These calculated values have been blurred a little, so none is exact.

The short answer is that the approximate DFT (r2SCAN) interface segregation energy with respect to a bulk-like site in Al<sub>0.25</sub>Ga<sub>0.75</sub>As for Cd in place of Al or Ga at the interface of Al0.25Ga0.75As on GaAs(001) (1.56×10¹⁴ per cm²) is -0.05 eV.
Density functional theory with approximate DFT (r2SCAN) puts the solute segregation energy ΔE<sub>seg</sub> referenced to a bulk-like site in Si for Cu in an interfacial interstitial site of the Si<sub>0.75</sub>Ge<sub>0.25</sub>/Si(110) heterostructure (areal density 0.6 × 10¹⁴ cm⁻²) (remark: the alloy is an ordered stand-in) at about -0.01 eV.
If you need the solute segregation energy ΔE<sub>seg</sub> referenced to a bulk-like site in Si for In substituting for Ge or Si at the Ge/Si(001) heterointerface (areal density 1.69 × 10¹⁴ cm⁻²), approximate hybrid DFT (HSE06) gives about -0.63 eV.
Approximate DFT (r2SCAN) predicts the interface segregation energy with respect to a bulk-like site in In<sub>0.5</sub>Ga<sub>0.5</sub>As for Ga- or In-site Sc at the In<sub>0.5</sub>Ga<sub>0.5</sub>As-on-InP(001) interface (areal density 0.72 × 10¹⁴ cm⁻²) to be -0.19 eV.
With approximate DFT (r2SCAN), the interface segregation energy with respect to a bulk-like site in Al<sub>0.25</sub>Ga<sub>0.75</sub>N for Sc in place of Al or Ga at the interface of Al0.25Ga0.75N on GaN(0001) (2.85×10¹⁴ per cm²) is 0.05 eV.
